Estimated by a model fitted to DFT

cubic indium(III) oxide, Si-for-O substitution neighboring F at an interstitial site
functional: ML-hybrid DFT (HSE06)
remark: shallow levels aren't counted
transition level below conduction band (+3/+1): 0.54 eV

cubic diamond (carbon), I substitutional neighboring Co at an interstitial site
functional: ML-predicted hybrid DFT (HSE06)
remark: shallow levels aren't counted
transition level below conduction band (+1/0): 2.5 eV

monoclinic zirconium dioxide [P2₁/c, #14], Ba-for-Zr substitution neighboring F at an interstitial site
functional: estimated hybrid DFT (HSE06)
binding energy (positive if they attract) (Ba_Zr(-2) + F_i(-1) → Ba_Zr–F_i(-3)): 0.47 eV

alpha-aluminum oxide, Sb-for-Al substitution neighboring an Al vacancy defect
functional: estimated hybrid DFT (HSE06)
remark: shallow levels aren't counted
transition level above valence band (-1/-3): 5.78 eV

wurtzite zinc oxide [P6₃mc, #186], As-for-Zn substitution neighboring a Zn self-interstitial
functional: ML-estimated hybrid DFT (HSE06)
binding energy (positive if they attract) (Fermi level at mid-gap): -0.87 eV

quartz (silica) [P3₂21, #154], Ca-for-Si substitution neighboring a Se-for-O substitution
functional: estimated hybrid DFT (HSE06)
binding energy (positive if they attract) (Ca_Si(0) + Se_O(0) → Ca_Si–Se_O(0)): 3.86 eV

monoclinic gallium(III) oxide, La-for-Ga substitution neighboring a Sr-for-Ga substitution
functional: surrogate hybrid DFT (HSE06)
binding energy (positive if they attract) (La_Ga(0) + Sr_Ga(-1) → La_Ga–Sr_Ga(-1)): 0.12 eV

monoclinic hafnia [P2₁/c, #14], Fe at an interstitial site neighboring Li at an interstitial site
functional: surrogate hybrid DFT (HSE06)
remark: shallow levels aren't counted
transition level above valence band (+5/+4): 0.65 eV